Values estimated by a neural network for possibly hypothetical materials.

compound; space group; theory; SOC-corrected cohesive energy [eV per atom]
Lu2NiAg; Fm-3m, cubic; ML-r2SCAN meta-GGA; 4.27
Pt5Cu4Zn; P4/mmm, tetragonal; ML-r2SCAN meta-GGA; 4.51
Ca4Sc4NiAg3Rh; P4/mmm; ML-r2SCAN meta-GGA; 3.63
MgSc2TaZnPt4; Pm, monoclinic; ML-r2SCAN meta-GGA; 5.31
Fe(FH)Br; Pmn21; ML-r²SCAN+rVV10; 3.45
LaAu5In; I-4m2, tetragonal; ML-r2SCAN meta-GGA; 4.01
TiV2; P-1, triclinic; ML-r2SCAN meta-GGA; 4.62
Pd6IrSe2; I4mm, tetragonal; ML-r2SCAN meta-GGA; 4.05
Co14NiPt; Amm2; ML-r2SCAN meta-GGA; 4.65
MgNi6Al3; P21/m, monoclinic; ML-r2SCAN meta-GGA; 4.45
MnNbNi19O14; Imm2, orthorhombic; ML-r2SCAN meta-GGA; 4.81
TlB3O5; C2/c; ML-r2SCAN meta-GGA; 6.13